Compound  Space group  Case  Theory  Lattice thermal diffusivity (D$_{lat}$) [mm²/s]
SrMgS$_2$O$_8$  R$\bar{3}$  calculated at 300 K  ML-r2SCAN  0.96